# Learned estimates of DFT results for materials that may not exist (not calculations)

* amorphous HfO2-ZrO2-Al2O3-Nb2O5 (31.2 mol% ZrO2, 8.1 mol% Al2O3 and 7.5 mol% Nb2O5, balance HfO2): ML-DFT-r2SCAN (remark: a learned potential made the glass) static dielectric constant 19.7
* amorphous Hf49Zr26Al25 oxide: ML-DFT-r2SCAN (remark: a learned potential made the glass) static dielectric constant 18.0
* amorphous As20Ge27Sb10Se43: ML-DFT-r2SCAN (remark: a learned potential made the glass) static dielectric constant 16.2
* amorphous Ta2O5-GeO2-TiO2-SiO2 (28.2 mol% GeO2, 28.2 mol% TiO2 and 15.4 mol% SiO2, balance Ta2O5): ML-DFT-r2SCAN (remark: a learned potential made the glass) static dielectric constant 13.5
* amorphous Ta2O5-TiO2-Nb2O5 (26.1 mol% TiO2 and 13.9 mol% Nb2O5, balance Ta2O5): ML-DFT-r2SCAN (remark: a learned potential made the glass) static dielectric constant 21.1
* a-Zn-In-Hf-O (cation ratio Zn:In:Hf = 86:9:5): ML-DFT-r2SCAN (remark: a learned potential made the glass) static dielectric constant 13.4
* amorphous Y0.65La0.35OxNy (N/(N+O) = 0.5): ML-DFT-r2SCAN (remark: a learned potential made the glass) static dielectric constant 24.0
* amorphous Ca58Sn42 oxide: ML-DFT-r2SCAN (remark: a learned potential made the glass) static dielectric constant 13.8
* amorphous HfO2-Al2O3-La2O3-SiO2 (15 mol% Al2O3, 15 mol% SiO2 and 10 mol% La2O3, balance HfO2): ML-DFT-r2SCAN (remark: a learned potential made the glass) static dielectric constant 15.5
* amorphous Ge21Sb38Se21Te20: ML-DFT-r2SCAN (remark: a learned potential made the glass) static dielectric constant 33.7
* amorphous Sb35Se48Si17: ML-DFT-r2SCAN (remark: a learned potential made the glass) static dielectric constant 15.6
* amorphous Hf49Zn29Co16La6 oxide: ML-DFT-r2SCAN (remark: a learned potential made the glass) static dielectric constant 18.2